Values estimated by a neural network for materials that may not exist (not calculations):

Crystal & Functional & Density [g cm⁻³] \\
\hline
Sr0.62Si0.38O0.69N0.46 glass & an ML model of a learned potential & 4.0 \\